According to ML-r2SCAN, K3Ca2TaO6 [C2/m, #12] has an electron density-of-states effective mass of 1.96 mₑ.

According to ML-r2SCAN, ZnMo2O5 [P1] has a D_calc of 6.16 g/cc.

According to ML-r2SCAN+rVV10, RhAu7Zn8Sn16Sb32 [P-4, #81] has a density of states at the Fermi level of 0.191 per eV per atom.

At the ML-r2SCAN level, the (010) facet of gadolinium pyrogermanate [Pnma, #62] (from the bulk band edges) shows a conduction band minimum below the vacuum level of 1.06 eV.

According to ML-r2SCAN+rVV10, Bi2Sn2Se5 [P-3m1] has an elastic constant C44 of 24.8 GPa.

According to ML-r2SCAN, La2NiCuGe2 [P-6m2] has a dip position in the reflection spectrum of 510 nm.

According to ML-r2SCAN, ScRuGe2 [Pnma, #62] has an interband part of Im ε(ω) at a photon energy of 3 eV of 17.5.

At the ML-r2SCAN+U+rVV10 shifted to the HSE06 gap level, Tl2Hg2NiBr8 [P-1] shows an Abbe value of 12.8.